* tetragonal Ag1 O4 S1 Y1 in I4̄, tetragonal: ML-DFT-r2SCAN formation enthalpy -2.0 eV per atom
* tetragonal Ag2 Ga1 Sn2 in I4/mmm, tetragonal, pair of Ag_Sn and Sn_Ag antisite defects, charge: 0: ML-DFT-r2SCAN antisite pair formation energy (nearby sites) 0.4 eV
* rhombohedral Ag3 Cu3 Ta2 Te8 in R3m, rhombohedral: ML-r²SCANh electronic contribution to the dielectric constant 6.8
* monoclinic Bi2 Co1 Cu1 O6 in P2₁/c, monoclinic: ML-r²SCANh static dielectric constant 41